| crystal | symmetry | system | functional | remark | transition level above valence band (+1/0) [eV] |
|---|---|---|---|---|---|
| RbMgF3 | P63/mmc | S on F's site | ML-HSE06 | further charges may be stable | 2.92 |
| Y3CuGeSe7 | P63 | Zr on Y's site | ML-r2SCAN with HSE06 band edges | further charges may be stable | 1.67 |
| ordered Hf0.25Zr0.75O2 | No. 1 | Cl replacing O | ML-r2SCAN with HSE06 band edges | further charges may be stable | 4.87 |
| CdS | No. 225 | In replacing Cd | ML-r2SCAN with HSE06 band edges | further charges may be stable | 1.18 |
| Zn2SnO4 | No. 91 | Al replacing Sn | ML-r2SCAN with HSE06 band edges | further charges may be stable | 0.67 |
| Al4GeO7 | No. 148 | Al on the Ge site | ML-HSE06 | further charges may be stable | 3.38 |
| ordered BeSnAs1.5P0.5 | No. 5 | Sb replacing Sn | ML-HSE06 | further charges may be stable | 1.05 |
| YSF | No. 129 | Cl replacing S | ML-HSE06 | further charges may be stable | 2.26 |